Rough figures, taken from calculations and perturbed at random

[approximate HSE06] monoclinic HfO2, C substituting for O next to Ta replacing a Hf atom (remark: C_O–Ta_Hf(+7) may not be converged; the host may rearrange around C_O–Ta_Hf(+5); C_O–Ta_Hf(+5) may not be converged): transition level above valence band (+7/+5) = 2.02 eV